Machine-learning estimates, not calculations

crystal & symmetry & system & theory & result \\
\hline
α-quartz GeO2 & P3121 & Ti on Ge's site next to interstitial K & ML-HSE06 & defect-pair binding energy for Ti_Ge(0) + K_i(-1) → Ti_Ge–K_i(-1) 0.4 eV \\
α-Al2O3 & - & first-neighbour pair formed by Te at a site normally held by O and Ca on the Al sublattice & ML-predicted HSE06 & binding energy evaluated at mid-gap 0.41 eV \\
zinc-blende GaAs & - & Cu_Ga-O_i complex & ML-estimated HSE06 & binding energy (positive if they attract) (Cu_Ga(0) + O_i(0) → Cu_Ga–O_i(0)) 0.25 eV \\
wurtzite ZnO & P63mc & single Zn vacancy adjacent to the Sb_Zn substitutional defect & surrogate HSE06 & binding energy with the Fermi level at the conduction band's bottom 1.34 eV \\
wurtzite GaN & P63mc & complex of the Nb-on-Ga substitution and O at an interstitial site at nearest-neighbour separation & surrogate HSE06 & energy lowering upon pairing, Nb_Ga(0) + O_i(0) → Nb_Ga–O_i(0) 2.01 eV \\
diamond cubic Si & Fd-3m & interstitial Cl next to interstitial Cu & ML-estimated HSE06 & reaction energy gain for Cl_i(+1) + Cu_i(+1) → Cl_i–Cu_i(+2) -0.06 eV \\
bixbyite In2O3 & - & Ta on In's site next to Zn on In's site & ML-predicted HSE06 & energy gain upon Ta_In(+2) + Zn_In(0) → Ta_In–Zn_In(+2) 0.39 eV \\
4H-SiC & - & nitrogen atom occupying a silicon site beside an Au_Si substitution & ML-HSE06 & defect-pair binding energy for Au_Si(-2) + N_Si(+1) → Au_Si–N_Si(-1) 1.69 eV \\
rhombohedral LaAlO3 & R-3c & Li_La-Si_Al complex & ML-predicted HSE06 & energy lowering upon pairing, Li_La(+1) + Si_Al(+1) → Li_La–Si_Al(+2) 0.11 eV \\
bixbyite Y2O3 & - & Si on Y's site next to interstitial Ni & ML-estimated HSE06 & binding energy (positive if they attract) (Fermi level at the conduction band's bottom) 1.57 eV \\
germanium & - & Br_Ge substitution beside substitutional Au on the Ge sublattice & ML-HSE06 & binding energy (positive if they attract) (Au_Ge(-1) + Br_Ge(+2) → Au_Ge–Br_Ge(+1)) 1.89 eV \\
monoclinic ZrO2 & - & complex of a C_i interstitial and a Li atom at an interstitial site & ML-HSE06 & reaction energy gain for C_i(+4) + Li_i(+1) → C_i–Li_i(+5) -0.3 eV \\
C & Fd-3m & one N atom in place of a host C atom and an extra Na atom between lattice sites on neighbouring sites & ML-predicted HSE06 & neutral-state association energy 3.41 eV \\
HfO2 & Pca21 & nearest-neighbor pair of Sr at a Hf site and substitutional Mo on the Hf sublattice & estimated HSE06 & fixed-charge binding energy for Mo_Hf(-2) + Sr_Hf(-2) → Mo_Hf–Sr_Hf(-4) -0.37 eV \\
2H-MoS2 & - & Cr interstitial beside Mo at a S site & ML-HSE06 & binding energy in the neutral charge state 0.56 eV \\
rutile SnO2 & P42/mnm & Ta on Sn's site next to interstitial O & ML-estimated HSE06 & binding energy with pair and constituents neutral 1.22 eV \\
Hf0.5Zr0.5O2 in hafnia's polar orthorhombic form, with Hf and Zr in alternate (001) planes & - & complex of one B atom in place of a host Zr atom and one Ga atom in place of a host O atom at nearest-neighbour separation & ML-HSE06 & binding energy associated with B_Zr(0) + Ga_O(+5) → B_Zr–Ga_O(+5) 3.14 eV \\
wurtzite AlN & - & extra K atom between lattice sites next to C substituting for N & surrogate HSE06 & reaction energy gain for C_N(+1) + K_i(+1) → C_N–K_i(+2) -0.11 eV \\
zinc-blende InP & F-43m & As_In substitution paired with Sc on the In site & surrogate HSE06 & fixed-charge binding energy (q = 0) 0.12 eV \\
InGaZnO4 & P2/m & Na on In's site next to Si on Zn's site, an ordered alloy & ML-estimated HSE06 & binding energy (positive if they attract) (Na_In(-2) + Si_Zn(+2) → Na_In–Si_Zn(0)) 1.41 eV \\
β-Ga2O3 & - & interstitial Ga next to interstitial Ga & surrogate HSE06 & binding energy (positive if they attract) (between neutral defects) 0.69 eV \\
Cu2O & Pn-3m & Ga_Cu-Re_Cu pair & ML-estimated HSE06 & pair binding energy for a Fermi level at the conduction band's bottom 0.16 eV \\
zinc-blende GaSb & F-43m & Ta replacing a Ga atom beside substitutional Ga on the Sb sublattice & ML-estimated HSE06 & neutral binding energy 0.47 eV \\
wurtzite BeO & - & interstitial N atom and Re occupying one Be site side by side & ML-HSE06 & binding energy (Fermi level at the conduction band's bottom) -0.96 eV \\